Machine-learning estimates, not calculations

Pd(111)/RbCl(110) stack by surrogate r2SCAN+rVV10 (remark: this method failed a lab check: work of separation) → work of interfacial separation 0.52 J/m2
NbAs(101)/CoSi(111) stack by surrogate r2SCAN+rVV10 → work of interfacial separation 3.29 J/m2
Ca(111)/BeS(100) stack by surrogate r2SCAN+rVV10 (remark: this method failed a lab check: work of separation) → work of interfacial separation 1.37 J/m2
YSi(111)/Hf(0001) stack by surrogate r2SCAN+rVV10 → work of interfacial separation 3 J/m2
Ag(001) on an AlPO₄(101̄2) substrate by surrogate r2SCAN+rVV10 (remark: this method failed a lab check: a work of adhesion's change between two substrates) → work of separation (WoS) 0.35 J/m2
P63/mcm Hf5Al3N(10-10) on Fddd Sc2Te3(001) by surrogate r2SCAN+rVV10 (remark: this method failed a lab check: work of separation) → work of interfacial separation 1.15 J/m2
LaSe(100)/TaRuSb(110) stack by surrogate r2SCAN+rVV10 (remark: this method failed a lab check: work of separation) → work of interfacial separation 1.85 J/m2
Al(001) on a BeAl₂O₄(100) substrate by surrogate r2SCAN+rVV10 (remark: this method failed a lab check: a work of adhesion's change between two substrates) → work of separation (WoS) 1.65 J/m2